Neural-network predictions for possibly hypothetical materials (not first-principles results).

ML-DFT (r2SCAN) predicts that Sc8CK3Se3 (R-3m) has a reflectance at the dip of 24.3 %.